Machine-learning estimates for possibly hypothetical materials (not simulated directly):

1. InLaSrS4 [Pnma]: ML-r2SCAN effective mass of a hole (m*h) 1.20 m₀
2. ThAgKBr6 [P312]: ML-r2SCAN+rVV10 effective mass of a hole (m*h) 12.0 m₀
3. GaTi4SbO12 [I-4]: ML-r2SCAN+U effective mass of a hole (m*h) 4.0 m₀
4. Sc2MgF8 [C2]: ML-r2SCAN effective mass of a hole (m*h) 10.5 m₀
5. potassium strontium carbonate fluoride (KSr(CO3)F) [P-6m2]: ML-r2SCAN effective mass of a hole (m*h) 2.29 m₀
6. rubidium tetracyanoplatinate(II) (Rb2Pt(CN)4) [Pban]: ML-r2SCAN effective mass of a hole (m*h) 1.76 m₀
7. BaMg2MnH8 [P-3m1]: ML-r2SCAN effective mass of a hole (m*h) 6.7 m₀
8. C13H9N3O [P21/c]: ML-r2SCAN+rVV10 effective mass of a hole (m*h) 6.5 m₀
9. Al6H6Cl6O3 [P21/m]: ML-r2SCAN+rVV10 effective mass of a hole (m*h) 2.11 m₀
10. LuMn6S3Br7Cl2 [P-1]: ML-r2SCAN+rVV10 effective mass of a hole (m*h) 3.6 m₀
11. K2CaSnCl6 [R3]: ML-r2SCAN+rVV10 effective mass of a hole (m*h) 4.2 m₀
12. Ni3BaCa4Si8O24 [C2]: ML-r2SCAN+U effective mass of a hole (m*h) 12.1 m₀
13. AuCs2ICl6 [I4/mmm]: ML-r2SCAN+rVV10 effective mass of a hole (m*h) 0.55 m₀
14. C5H12CuIN2S [P-1]: ML-r2SCAN+rVV10 effective mass of a hole (m*h) 8.7 m₀
15. ScLi4F7 [P-1]: ML-r2SCAN effective mass of a hole (m*h) 15.4 m₀
16. HfTl2O3 [P21]: ML-r2SCAN+rVV10 effective mass of a hole (m*h) 1.54 m₀